Predictions of a model fitted to DFT for known or invented materials (not simulated directly).

ML-r2SCAN+rVV10 run on monoclinic WP2Se7 (P2_1, no. 4) (remark: without LO-TO splitting) finished: highest zone-center phonon frequency = 506 cm-1
ML-DFT-r2SCAN run on tetragonal Y4ZnPPt3Rh4 (I4/mmm, no. 139) finished: shear modulus = 52 GPa